Calculated results with some random noise added

| crystal | space group | system | theory | remark | result |
|---|---|---|---|---|---|
| monoclinic zirconium oxide | - | calcium replacing zirconium adjacent to fluorine in an interstitial position (Ca_Zr–F_i) | approximate DFT-HSE06 | Ca_Zr–F_i(-1) can rearrange into a lower defect; the host may rearrange around Ca_Zr–F_i(-1); Ca_Zr–F_i can rearrange into a lower defect | trap level E_t − E_v (-1/-3) 1.92 eV |
| 3C-carborundum | F-43m | nitrogen replacing carbon adjacent to a silicon vacancy defect (NC–VSi) | approximate DFT-HSE06 | - | trap level E_t − E_v (0/-1) 1.14 eV |
| beta-Ga2O3 | C2/m | C on O's site next to Ca on Ga's site | approximate DFT-HSE06 | - | trap level E_t − E_v (0/-2) 3.94 eV |
| wurtzite aluminium nitride | - | magnesium replacing aluminum adjacent to magnesium replacing aluminum (MgAl–MgAl) | approximate DFT-HSE06 | - | trap level E_t − E_v (+1/0) -0.42 eV |
| m-hafnium dioxide | - | sulfur replacing oxygen adjacent to scandium replacing hafnium (SO–ScHf) | approximate DFT-HSE06 | S_O–Sc_Hf(+5) may not be converged; a level of S_O–Sc_Hf may be missing | trap level E_t − E_v (+5/+3) 1.44 eV |